Approximate values from a learned model for real and hypothetical materials (not calculations):

| Crystal | Theory | Remark | Formation energy [eV/atom] |
|---|---|---|---|
| amorphous Sc₂O₃–Ga₂O₃–Al₂O₃ (52 mol% Sc₂O₃, 33 mol% Ga₂O₃, 15 mol% Al₂O₃) | ML-r²SCAN+rVV10 | a learned potential made the glass | -3.11 |
| amorphous Si59Al28B13 oxide | ML-r²SCAN+rVV10 | a learned potential made the glass | -2.94 |
| amorphous (In₂O₃)₀.₆(WO₃)₀.₂₅₆(ZnO)₀.₁₄₄ | ML-r²SCAN+rVV10 | a learned potential made the glass | -1.88 |
| amorphous Ga₂O₃–In₂O₃–ZnO (37.9 mol% Ga₂O₃, 34.5 mol% In₂O₃, 27.6 mol% ZnO) | ML-r²SCAN+rVV10 | a learned potential made the glass | -1.85 |
| amorphous (Ga₂O₃)₀.₃₄₇(La₂O₃)₀.₂₆₆(GeO₂)₀.₃₈₇ | ML-r²SCAN+rVV10 | a learned potential made the glass | -2.54 |
| amorphous Si₀.₉₄Mg₀.₀₆O₀.₇₈N₀.₇₈ | ML-r²SCAN+rVV10 | a learned potential made the glass | -1.91 |
| amorphous (ZrO₂)₀.₇₀₆(BaO)₀.₂₂₅(B₂O₃)₀.₀₇ | ML-r²SCAN+rVV10 | a learned potential made the glass | -3.48 |
| non-crystalline 43.1WO3-37.1ZnO-12.6Ga2O3-7.2Y2O3 (mol%) | ML-r²SCAN+rVV10 | a learned potential made the glass | -2.24 |